Estimated by a model fitted to DFT

diamond cubic Si (No. 227), (Mnᵢ–Pt_Si) defect complex / surrogate HSE06 / E_bind ((Pt_Si–Mnᵢ)⁺ formed from Pt_Si⁰ + Mnᵢ⁺, energy cost of separating the pair) 1.27 eV
diamond-cubic Ge, (Cuᵢ–Cᵢ) defect complex / ML-estimated HSE06 / E_bind ((Cᵢ–Cuᵢ)⁻ formed from Cᵢ⁻ + Cuᵢ⁺ + e⁻, energy cost of separating the pair) 1.02 eV
wurtzite OZn, (Re_Zn–Li_Zn) defect complex / surrogate HSE06 / E_bind ((Li_Zn–Re_Zn)⁺ formed from Li_Zn⁻ + Re_Zn²⁺, energy cost of separating the pair) 1.04 eV
4H-CSi (No. 186), (Nᵢ–Cl_C) defect complex / ML-estimated HSE06 / E_bind ((Cl_C–Nᵢ)⁰ formed from Cl_C⁺ + Nᵢ⁻, energy cost of separating the pair) 1.77 eV
tetragonal GeO₂, (Liᵢ–Fᵢ) defect complex / ML-predicted HSE06 / E_bind ((Fᵢ–Liᵢ)⁰ formed from Fᵢ⁻ + Liᵢ⁺, energy cost of separating the pair) 0.87 eV
wurtzite GaN, (Niᵢ–S_N) defect complex / estimated HSE06 / E_bind ((S_N–Niᵢ)⁺ formed from S_N⁺ + Niᵢ⁰, energy cost of separating the pair) 0.05 eV
monoclinic HfO₂, (B_Hf–B_Hf) defect complex / ML-predicted HSE06 / E_bind (neutral pair from neutral constituents, energy cost of separating the pair) 1.57 eV
zincblende InP, (B_In–Al_In) defect complex / ML-estimated HSE06 / E_bind (neutral pair from neutral constituents, energy cost of separating the pair) -0.11 eV